Estimates, from a fitted model

ML-estimated coefficient of thermal expansion [10⁻⁶/K]:
GdHS2O8: 14
Zn17AgSbSe3S16: 8
KSn2BiO6: 9
GdNb6Se8: 10
Ni0.47Co0.53Cr2O4: 8
Pd0.9306Pt0.0594Te0.31Bi0.7: 15
Sr3MnCu3Ge4: 17
CoGe3: 14